Estimated by a model fitted to DFT

crystal, system, theory, "binding energy E_b (energy released on pairing) for p-type limit, E_F = E_v [eV]"
4H-silicon carbide, Zn-Mg pair (Zn_C–Mg_Si), ML-predicted HSE, 2.04